Surrogate-model predictions

At the ML-r2SCAN+rVV10 level, the 1T-PtTe2(0001)/3C-Ag(111) interface shows a work of separation (WoS) of 1.1 J/m^2.

According to ML-r2SCAN+rVV10, the tetragonal MnO2(110)/cubic InP(100) interface has a work of separation (WoS) of 1.5 J/m^2.

According to ML-r2SCAN+rVV10, the hexagonal NbSe2(0001)/hexagonal Hf2S(10-10) interface has a work of separation (WoS) of 1.4 J/m^2.

At the ML-r2SCAN+rVV10 level, the rhombohedral AlF3(0001)/trigonal AlPO4(0001) interface shows a work of separation (WoS) of 3 J/m^2.

At the ML-r2SCAN+rVV10 level, the orthorhombic CuTe(001)/orthorhombic V3B4(001) interface shows a work of separation (WoS) of 2.1 J/m^2.

At the ML-r2SCAN+rVV10 level, the hexagonal Cd(0001)/Mn5Si3-type Ti5Si3(0001) interface shows a work of separation (WoS) of 2 J/m^2.

According to ML-r2SCAN+rVV10, the hexagonal Ru(10-11)/rhombohedral BaSnF6(11-20) interface (remark: this method failed a lab check: work of separation) has a work of separation (WoS) of 0.5 J/m^2.

According to ML-r2SCAN+rVV10, the hexagonal LiO(10-12)/hexagonal MoTe2(0001) interface has a work of separation (WoS) of 0.4 J/m^2.

At the ML-r2SCAN+rVV10 level, the cubic MgAg(100)/cubic PtSn2(110) interface shows a work of separation (WoS) of 1.6 J/m^2.

At the ML-r2SCAN+rVV10 level, the orthorhombic FeAl6(001)/hexagonal YCu5(10-10) interface shows a work of separation (WoS) of 2.9 J/m^2.

At the ML-r2SCAN+rVV10 level, the tetragonal Zr5Te4(100)/monoclinic Pt3Si(10-1) interface shows a work of separation (WoS) of 1.7 J/m^2.

According to ML-r2SCAN+rVV10, the orthorhombic CuSe2(010)/tetragonal TiGa3(101) interface has a work of separation (WoS) of 2 J/m^2.

At the ML-r2SCAN+rVV10 level, the rhombohedral Ni3S2(10-11)/hexagonal AuSn(10-10) interface shows a work of separation (WoS) of 1 J/m^2.

At the ML-r2SCAN+rVV10 level, the wurtzite-kesterite Ag2ZnSiS4(010)/A-Nd2O3(0001) interface shows a work of separation (WoS) of 0.9 J/m^2.

At the ML-r2SCAN+rVV10 level, the cubic LuMg(100)/orthorhombic GeF2(100) interface (remark: this method failed a lab check: work of separation) shows a work of separation (WoS) of 3.8 J/m^2.

At the ML-r2SCAN+rVV10 level, the B1 LuN(100)/orthorhombic CdP2(100) interface shows a work of separation (WoS) of 0.7 J/m^2.

At the ML-r2SCAN+rVV10 level, the tetragonal Mn2Au(001)/cubic PdCu3(100) interface shows a work of separation (WoS) of 3 J/m^2.

According to ML-r2SCAN+rVV10, the orthorhombic Cr3C2(001)/tetragonal NbAs(103) interface has a work of separation (WoS) of 3.4 J/m^2.

At the ML-r2SCAN+rVV10 level, the A15 Nb3Au(100)/delafossite PtCoO2(0001) interface shows a work of separation (WoS) of 5.9 J/m^2.

At the ML-r2SCAN+rVV10 level, Pm-3m YbHg(110) on R-3 MgTiO3(10-14) (remark: this method failed a lab check: work of separation) shows a work of separation (WoS) of 1.6 J/m^2.

According to ML-r2SCAN+rVV10, Fm-3m Au(100) on I4/m Nb4N5(100) has a work of separation (WoS) of 2 J/m^2.

According to ML-r2SCAN+rVV10, the orthorhombic Cs2Se3(110)/trigonal CaZn2P2(0001) interface has a work of separation (WoS) of 0.4 J/m^2.

According to ML-r2SCAN+rVV10, the cubic MgPd(110)/cubic ScPt(111) interface has a work of separation (WoS) of 2.5 J/m^2.

According to ML-r2SCAN+rVV10, the body-centered cubic Ta(111)/trigonal BeF2(10-11) interface (remark: this method failed a lab check: work of separation) has a work of separation (WoS) of 1.2 J/m^2.